Machine-learning estimates, not calculations

monoclinic HfO2 (P21/c), Li on Hf's site next to interstitial Co / surrogate hybrid DFT (HSE06) / Eb for neutral defects (positive = bound): 7.16 eV
monoclinic ZrO2 (P21/c), F on O's site next to interstitial Cu / ML-predicted hybrid DFT (HSE06) / Eb for Fermi level at the host's own trapped hole's level (positive = bound): -0.67 eV
OZn, interstitial vanadium adjacent to Te replacing O / ML-estimated hybrid DFT (HSE06) / Eb for (Te_{O}-vanadium_{i}) (q = +3) formed from Te_{O} (q = 0) + vanadium_{i} (q = +3) (positive = bound): 0.29 eV
β-N4Si3 (P6_3/m, #176), K_{i}-Ti_{Si} complex / estimated hybrid DFT (HSE06) / Eb for neutral defects (positive = bound): 2.87 eV